Compound  Symmetry  Method  Luminous transmittance of a 10 nm thick film [%]
monoclinic Y6Te2S  C2/m  ML-r2SCAN  36.8
Y5Zr5Ti4V4Rh8  I4/m  ML-r2SCAN  21.3
tetragonal Hf2ZrZn3  P4/mmm  ML-r2SCAN  18.0
monoclinic TiTa6Mn2  C2/m  ML-r2SCAN  16.3
tetragonal La2Pd3AuSn4  P-4m2  ML-r2SCAN  34.9
tetragonal Ag2Ni5SnB2  P4/mbm  ML-r2SCAN  31.2
tetragonal Hf2Al4Ba2B  I4/mmm  ML-r2SCAN  27.2
rhombohedral Ti2Al2Cr9Ga2C7  R-3m  ML-r2SCAN  23.8